Machine-learning estimates, not calculations

Task: estimate the surrogate hybrid DFT (HSE06) result for a substitutional P impurity at the Hf site adjacent to H at an interstitial site in ferroelectric orthorhombic hafnium(IV) oxide.
Answer: E_bind ((P_{Hf}-H_{i})^0 from P_{Hf}^+1 + H_{i}^-1, positive = bound) 1.91 eV